# A fitted model's guesses

We ran ML-r2SCAN+rVV10 on P4/nmm AcOCl(001) on Pm-3m SrTiO3(100) and found that its dipole-induced potential shift at the interface is -0.61 eV.